Estimates from a network trained on simulations for materials that may not exist (not calculations):

Calculations on KHGe2O5 (Pnma) with ML-r2SCAN shifted to the HSE06 gap yield a refractive index at long wavelengths of 1.6.

Calculations on Hg2PdF7 (C2/c) with ML-r2SCAN shifted to the HSE06 gap yield a refractive index at long wavelengths of 1.9.

With ML-r2SCAN+rVV10 shifted to the HSE06 gap, we obtain for Sr2InS4 (P-1) a refractive index at long wavelengths of 2.2.

Calculations on GdNb4In3O16 (Cm) with ML-r2SCAN shifted to the HSE06 gap yield a refractive index at long wavelengths of 2.1.

With ML-r2SCAN shifted to the HSE06 gap + SOC, we obtain for Sr11As3Br11O13 (I212121) a refractive index at long wavelengths of 1.8.

Calculations on Zn3CN3 (R-3) with ML-r2SCAN shifted to the HSE06 gap yield a refractive index at long wavelengths of 2.5.

Calculations on CsAcSiSe4 (P2_12_12_1) with ML-r2SCAN+rVV10 shifted to the HSE06 gap yield a refractive index at long wavelengths of 2.3.

Calculations on MnBaMoO6 (P42nm) with ML-r2SCAN+U shifted to the HSE06 gap yield a refractive index at long wavelengths of 2.4.

Calculations on Ge4H16Cl2HfN4O8 (P-1) with ML-r2SCAN+rVV10 shifted to the HSE06 gap yield a refractive index at long wavelengths of 1.7.

Calculations on NH4PbCl3 (Pnma) with ML-r2SCAN+rVV10 shifted to the HSE06 gap yield a refractive index at long wavelengths of 1.9.

Calculations on VRhSn (F-43m) with ML-r2SCAN shifted to the HSE06 gap yield a refractive index at long wavelengths of 4.9.

Calculations on Rb4InSbF12 (C2/m) with ML-r2SCAN+rVV10 shifted to the HSE06 gap yield a refractive index at long wavelengths of 1.44.